orthorhombic BiGaO3(100) on rhombohedral MgCO3(10-14) by ML-r²SCAN+rVV10 (remark: this method failed a lab check) -> interfacial work of separation 0.8 J m-2
manganese (Mn) (Im-3m, cubic), dilute Ge impurity by ML-DFT (r2SCAN) -> solution energy relative to the elemental solute -0.5 eV
a-CoSiBP (atomic ratio Co:Si:B:P = 45:46:6:3) by ML-DFT (r2SCAN) (remark: a learned potential made the glass) -> energy of formation ΔEf -0.2 eV atom⁻¹
AlSb0.75P0.25–In0.4375Ga0.5625P0.4375Sb0.5625 heterointerface, strained to AlAs0.25Sb0.75 (110) by ML-HSE06 + SOC (remark: this method failed a lab check) -> CBO (In0.4375Ga0.5625P0.4375Sb0.5625 − AlP0.25Sb0.75) -0.5 eV
amorphous Si74Mg18B8 oxynitride with 26% N by ML-r²SCAN+rVV10 (remark: a learned potential made the glass) -> Young modulus 106 GPa
Ca2Ti2AlV8Rh (Immm, orthorhombic) by ML-DFT (r2SCAN) -> ħω_p 2.2 eV
Mg2Cl3F13 (1 -1 1) (P-1, triclinic) by ML-DFT (r2SCAN) -> IP 8.4 eV
NbPt2 on InAlP2(001) by ML-DFT (r2SCAN) -> interface energy E_int 0.8 J m-2
H14C7Cl2O3 (P21/m) by ML-hybrid DFT (HSE06) -> predicted band-gap energy 6.4 eV
Sr4Ta2O9 (P63/m, hexagonal), W-on-Ta substitution by ML-r²SCAN with HSE06 band edges (remark: further charges may be stable) -> (+1/0) level relative to the valence band maximum 4.2 eV
Hf2AuAl2 (C2/m) by ML-DFT (r2SCAN) -> ħω_p 3.3 eV
BaSrNiGa (R3m, rhombohedral) by ML-DFT (r2SCAN) -> shear modulus μ 5 GPa